compound; symmetry; system; functional; remark; transition level above valence band (0/-1) [eV]
BiB2O4F; P3_2; Cl_{O} defect; ML-DD-RSH-CAM; further charges may be stable; 6.2
BeAl2SiP4; I-42m; Ru_{P} defect; ML-r2SCAN with HSE06 band edges; further charges may be stable; 1.4
Ca2Ge; Pnma; Li on Ca's site; ML-DD-RSH-CAM; further charges may be stable; 0.0
Tl2InTaS5; P-1; S_{Tl} defect; ML-r2SCAN+rVV10 with HSE06 band edges; further charges may be stable; 0.6
Ba2OBrF; P3m1; Ba_{i} defect; ML-r2SCAN with HSE06 band edges; further charges may be stable; 4.3
AgCuMgSnTe4; I-4; Ag vacancy; ML-r2SCAN+rVV10 with HSE06 band edges; further charges may be stable; 0.0
GaGeAsTe; R3m; Ca_{Ge} defect; ML-r2SCAN with HSE06 band edges; further charges may be stable; 0.1
Y2In3N5; R3m; In_{i} defect; ML-hybrid DFT (HSE06); further charges may be stable; 1.6
InOF; R-3m; O on F's site; ML-r2SCAN with HSE06 band edges; further charges may be stable; 1.5
double perovskite La2MgPtO6; -; N_{O} defect; ML-r2SCAN with HSE06 band edges; further charges may be stable; 1.8
Be2GeSiP4; I-4; N_{P} defect; ML-r2SCAN with HSE06 band edges; further charges may be stable; 1.7
BaSrTi2Cd2Te4S4; Ama2; F_{Te} defect; ML-DD-RSH-CAM; further charges may be stable; 1.8
LiAlGeO3; C2/m; O_{Al} defect; ML-r2SCAN with HSE06 band edges; further charges may be stable; 1.4
MgCaTe2; I-42d; Li_{Ca} defect; ML-hybrid DFT (HSE06); further charges may be stable; 0.7
TiGeO4; F-43m; Nb_{Ti} defect; ML-hybrid DFT (HSE06); further charges may be stable; 5.4
Ge2Se3S; P4_2/nmc; Se_{Ge} defect; ML-r2SCAN+rVV10 with HSE06 band edges; further charges may be stable; 1.0
MgCd3O4; P-43m; Li_{Mg} defect; ML-r2SCAN with HSE06 band edges; further charges may be stable; 0.6
Ag2FeSnSe4; I-4; Sc_{Ag} defect; ML-r2SCAN+rVV10 with HSE06 band edges; further charges may be stable; 1.1
Ba2TmNbO6; Fm-3m; W on Nb's site; ML-hybrid DFT (HSE06); "further charges may be stable; 4f levels left out"; 4.2
BaBi2O6; P-31m; Pb_{Bi} defect; ML-r2SCAN with HSE06 band edges; further charges may be stable; 1.6
monoclinic Na₅SnP₃; P2₁/c, no. 14; substitutional Ho impurity at the Na site; ML-r2SCAN+rVV10 with HSE06 band edges; "further charges may be stable; 4f levels left out"; 1.7
Ga3AlP4; I-42m; C_{P} defect; ML-r2SCAN with HSE06 band edges; further charges may be stable; 0.0
β-CuSCN; P6_3mc; H_{i} defect; ML-DD-RSH-CAM; further charges may be stable; 2.1
AgScS2; Pna2_1; Ag_{Sc} defect; ML-r2SCAN with HSE06 band edges; further charges may be stable; 0.9
CaZrO3; Pnma; Co_{Ca} defect; ML-DD-RSH-CAM; further charges may be stable; 5.4
MgZnSe2; Pmn21; Li on Mg's site; ML-hybrid DFT (HSE06); further charges may be stable; 0.4
CaPO3CH3; P6_3; C_{i} defect; ML-r2SCAN with HSE06 band edges; further charges may be stable; 3.8
LiP4N7; P2_1/c; V_{N} defect; ML-r2SCAN with HSE06 band edges; further charges may be stable; 2.9
B17O21N3; P1; N_{i} defect; ML-hybrid DFT (HSE06); further charges may be stable; 3.1
ZnGeSO6; P312; N on S's site; ML-r2SCAN with HSE06 band edges; further charges may be stable; 2.2
Al2(CN2)3; R-3c; Si_{N} defect; ML-r2SCAN with HSE06 band edges; further charges may be stable; 3.2
cubic AlN; F-43m; Mg_{Al} defect; ML-hybrid DFT (HSE06); further charges may be stable; 0.8